A fitted model's guesses for materials that may not exist.

With ML-r2SCAN meta-GGA, we obtain for OPSe (space group Pca21) a hole effective mass of 1.3 m_0.
With ML-r2SCAN meta-GGA, we obtain for BaBiF<sub>7</sub> (space group Pa-3, #205) a hole effective mass of 15 m_0.
Calculations on TlBeF<sub>3</sub> (space group Pnma, #62) with ML-r2SCAN meta-GGA yield a hole effective mass of 2.9 m_0.
Calculations on BaTiCoO<sub>6</sub> (space group C2, #5) with ML-r2SCAN+U yield a hole effective mass of 5 m_0.
Calculations on Hf<sub>2</sub>TiS<sub>6</sub> (space group C2/m, #12) with ML-r2SCAN meta-GGA yield a hole effective mass of 0.6 m_0.
With ML-r2SCAN meta-GGA, we obtain for Tb<sub>3</sub>Sb<sub>5</sub>O<sub>12</sub> (space group I-43m, #217) a hole effective mass of 6 m_0.
With ML-r2SCAN+rVV10, we obtain for O<sub>14</sub>H<sub>22</sub>N<sub>2</sub>Ga (space group Cmcm, #63) a hole effective mass of 19 m_0.
Calculations on ScGeNbO<sub>6</sub> (space group P4<sub>2</sub>nm, #102) with ML-r2SCAN meta-GGA yield a hole effective mass of 1.9 m_0.